Crystal, Space group, Method, Colour parameter L*
MgNi3Ag2Pt2, Cmcm, ML-DFT (r2SCAN), 82.8
PdPt2Ga2, C2/m, ML-DFT (r2SCAN), 79.0